Surrogate-model predictions

Li on Hf's site next to interstitial Li in monoclinic HfO2 (P21/c) was studied in ML-predicted HSE06 (remark: shallow levels aren't counted), where its (+1/0) CTL above the VBM equals 0.76 eV.